Machine-learning estimates, not calculations

Compound  Method  Work of separation [J/m²]
RbErO$_2$(10$\bar{1}$4) (R$\bar{3}$m) covered by GaF$_3$(01$\bar{1}$2) (R$\bar{3}$c)  ML-estimated r2SCAN+rVV10  0.72
ZnP$_2$(001) (P4$_3$2$_1$2) covered by Zn$_3$Mo$_2$O$_9$(10$\bar{2}$) (P2$_1$/m)  ML-estimated r2SCAN+rVV10  0.56
HoAuSn(110) (F$\bar{4}$3m) covered by AgSbF$_6$(110) (Ia$\bar{3}$)  ML-estimated r2SCAN+rVV10  2.91
HgIn(10$\bar{1}$4) (R$\bar{3}$m) covered by TaB(111) (Cmcm)  ML-estimated r2SCAN+rVV10  1.99